Machine-learning estimates, not calculations

ML-estimated r²SCAN+rVV10 run on P6222 NbGe2(10-10) on Pnna BiTaO4(110) (remark: this method failed a lab check: work of separation) finished: separation work = 1.85 J m-2
ML-estimated r²SCAN+rVV10 run on Tl(0001) on Si3N4(0001) (β-silicon nitride structure) (remark: this method failed its lab check) finished: ideal work of separation (W_sep) = 0.75 J m-2